Surrogate-model predictions

Formula; Functional; Remark; W_sep [J/m²]
Cmcm Fe3Al2Si4(010) on P42/mnm TaO2(100); estimated r2SCAN+rVV10; -; 1.55
monoclinic Pt₃Si(101̄)/hexagonal Be(0001) junction; estimated r2SCAN+rVV10; -; 3.33
I41/amd SrCu2O2(100) on R-3m Sr3V2O8(0001); estimated r2SCAN+rVV10; -; 1.11
rhombohedral KLaTe₂(011̄2)/rhombohedral KNdS₂(0001) junction; estimated r2SCAN+rVV10; -; 0.25
fcc Al(111)/cubic CoGa(110) junction; estimated r2SCAN+rVV10; -; 2.71
fluorite ThO₂(110)/cubic AgCl(100) junction; estimated r2SCAN+rVV10; -; 0.96
tetragonal TiAlN₂(110) [rock salt (100)]/orthorhombic CuSbS₂(001) junction; estimated r2SCAN+rVV10; this method failed a lab check: work of separation; 1.09
Pnma PdSi(011) on I4/mcm AgAuF4(100); estimated r2SCAN+rVV10; this method failed a lab check: work of separation; 2.78
413 MAX phase AlTi₄N₃(0001)/orthorhombic YGe₃(001) junction; estimated r2SCAN+rVV10; -; 3.52
B2 ErMg(100)/cubic ScAl₃(110) junction; estimated r2SCAN+rVV10; -; 2.38
Pnma Cs2S(001) on R-3m KTbS2(10-14); estimated r2SCAN+rVV10; -; 0.4
P6222 TaGe2(10-10) on Pm-3n V3Sb(100); estimated r2SCAN+rVV10; -; 3.89